| Formula | Theory | Remark | Work per unit area to separate the interface into two free surfaces [J/m^2] |
|---|---|---|---|
| Fm-3m ThP (100) grown on Imma SiB<sub>3</sub> (010) | ML-r2SCAN+rVV10 | this method failed a lab check | 1.96 |
| P-62m TaN (10-10) grown on Pm-3m ZrIr<sub>3</sub> (100) | ML-r2SCAN+rVV10 | this method failed a lab check | 5.02 |
| I41/amd Sn(110) on Fd-3m ZnAl2O4(110), fit 4 | ML-r2SCAN+rVV10 | this method failed a lab check | 0.90 |
| Pm-3m YAg (110) grown on P6/mmm LaZn<sub>5</sub> (11-21) | ML-r2SCAN+rVV10 | this method failed a lab check | 2.25 |
| P-3m1 SnS<sub>2</sub> (0001) grown on I4/mmm Sr<sub>2</sub>TiO<sub>4</sub> (001) | ML-r2SCAN+rVV10 | this method failed a lab check | 0.39 |
| I-42m Cu<sub>2</sub>CdSnS<sub>4</sub> (001) grown on F-43m CdSe (110) | ML-r2SCAN+rVV10 | this method failed a lab check | 0.43 |
| P-3m1 MgAl<sub>2</sub>C<sub>2</sub> (0001) grown on Pnma PdGe (101) | ML-r2SCAN+rVV10 | this method failed a lab check | 1.80 |
| P6<sub>3</sub>mc MgTe (11-20) grown on Imma Zn<sub>2</sub>SnO<sub>4</sub> (001) [spinel (100)] | ML-r2SCAN+rVV10 | this method failed a lab check | 1.21 |